Estimated by a model fitted to DFT

Diffusion of interstitial silver in magnesium oxide (neutral charge state) was studied in ML-r2SCAN, where its migration barrier equals 0.34 eV. Within ML-estimated HSE06, a lutetium atom occupying a zinc lattice site next to a lanthanum atom occupying an indium lattice site in IGZO (P2/m, No. 10) (ordered alloy) is found to have a complex binding energy ((La_In-Lu_Zn)^+1 from La_In^0 + Lu_Zn^+1, isolated defects minus complex) of 0.07 eV. Within surrogate r2SCAN, diffusion of interstitial tellurium in ordered ferroelectric Hf0.5Zr0.5O2 (2+ charge state) is found to have a migration barrier of 1.63 eV. Diffusion of interstitial tin in zinc selenide (4+ charge state) was studied in surrogate r2SCAN, where its migration barrier equals 1.71 eV. The molybdenum self-interstitial next to a tantalum atom occupying a molybdenum lattice site in 2H-molybdenum disulphide was studied in ML-HSE06 (remark: shallow levels aren't counted), where its trap level Et − Ev (+1/0) equals 1.33 eV. Cu on Ga's site next to Hf on Ga's site in zinc-blende GaAs (F-43m) was studied in ML-predicted HSE06, where its complex binding energy ((Cu_Ga-Hf_Ga)^0 from Cu_Ga^-1 + Hf_Ga^+1, isolated defects minus complex) equals 0.38 eV. Diffusion of interstitial germanium in indium phosphide (4+ charge state) was studied in estimated HSE06, where its migration barrier equals 2.04 eV. A substitutional tin dopant next to a substitutional silver dopant in germanium was studied in ML-HSE06, where its complex binding energy (neutral pair from neutral constituents, isolated defects minus complex) equals 0.17 eV. Within surrogate HSE06, the chlorine interstitial next to a boron atom occupying a lanthanum lattice site in hexagonal lanthana (remark: shallow levels aren't counted) is found to have a trap level Et − Ev (+1/0) of 2.41 eV. Within ML-predicted HSE06, the hydrogen interstitial next to a cadmium atom occupying an aluminum lattice site in α-aluminum oxide (R-3c, No. 167) (remark: shallow levels aren't counted) is found to have a trap level Et − Ev (0/−2) of 5.96 eV. Diffusion of interstitial boron in bulk 2H-tungsten diselenide (1+ charge state) was studied in ML-predicted r2SCAN, where its migration barrier equals 1.13 eV. Within surrogate HSE06, Hf on Zr's site next to interstitial Mn in monoclinic ZrO2 (P21/c) is found to have a complex binding energy (Fermi level at the host's own trapped hole's level, isolated defects minus complex) of 0.07 eV.